Estimates, from a fitted model

For each compound: ML-estimated band gap [eV]; ML-estimated thermal conductivity [W/mK]; ML-estimated optical dielectric constant
Al0.6B0.4N [P63/mmc] is 5.3, 42, 3.8
Au13Se9 [P-3m1] is 1.2, 2.0, 11
GaSb0.85Bi0.15 [F-43m] is 0.35, 6.6, 16
Ce0.92La0.08ScO3 is 3.4, 3.3, 4.2
Y5.64Bi0.36SeO12 is 3.4, 2.7, 3.8
Cu2CoGe0.06Sn0.94Se4 is 1.1, 2.5, 12
Ge0.39Ba0.61Te [Fm-3m] is 1.1, 0.72, 9
Cl3.6Br0.4Si is 6.6, 1.0, 2.6
CsTi1.83W0.17O6 is 3.1, 1.8, 4.1
PbO1.2Se0.8 is 1.9, 1.3, 7.2
Cu2O11Ru4 is 0.29, 10, 14
HfSe1.8S0.2 is 1.2, 3.7, 9
Hf0.9Zr0.1Se2 is 1.1, 4.2, 9
CuErSe2 is 1.9, 1.4, 7.4
Cu0.15Bi2Se2.94S0.06 is 0.66, 0.61, 17
Cu2PdSe4Sn is 0.79, 2.5, 12
Rh0.268P0.402S2 is 1.9, 3.5, 6.1
As5Ba2O15Rb is 4.7, 1.9, 2.9
BaRb2S4Ti is 3.0, 1.0, 4.1
CdCu2GeO2S2 is 2.0, 2.0, 5.9
F6LiTl2W is 2.3, 1.0, 3.1
Cs3Mn4SiTe7 is 1.6, 0.74, 6.0
Cl4H8N2Zn is 5.7, 1.1, 2.6
Cd0.95Zn0.05O is 2.6, 5.3, 5.2
SrSi0.6Ge3.4O9 is 5.1, 2.1, 3.0
TiBa0.85Zn0.15S2 is 0.49, 1.1, 8
Al2BrO4Pr is 5.5, 3.5, 3.5
SnSe0.99Te0.01 is 0.9, 1.5, 18
CsGeCl2.25Br0.75 is 3.1, 0.46, 3.7
BeSiP2 is 2.0, 65, 9
Ge0.33Sn0.67S is 1.3, 1.0, 12
Ir0.6Ru0.4S2 is 1.0, 13, 15